Rough figures, taken from calculations and perturbed at random

2H-MoS2 [P6_3/mmc, hexagonal], C–vacancy complex (CS–VMo) by approximate HSE06 (remark: C_S–v_Mo(-2) can rearrange into a lower defect; C_S–v_Mo can rearrange into a lower defect; v_Mo(-3) may not be converged) => binding energy (positive if they attract) (Fermi level at the conduction band's bottom) 1.27 eV
monoclinic ordered Hf0.5Zr0.5O2 [Pc, monoclinic], C–vacancy complex (CO–VO), alloy with ordered site occupancy by approximate HSE06 (remark: the host may rearrange around C_O–v_O(+6); C_O–v_O(+6) may not be converged) => transition level below conduction band (+6/+3) 2.53 eV
alpha-quartz O2Si [P3_221, trigonal], Al–Ge complex (AlSi–GeSi) by approximate HSE06 => binding energy (positive if they attract) (Fermi level at the conduction band's bottom) -0.26 eV
4H-SiC [P63mc], Be on Si's site next to Sc on Si's site by approximate HSE06 (remark: Be_Si–Sc_Si can rearrange into a lower defect) => binding energy (positive if they attract) (between neutral defects) 0.81 eV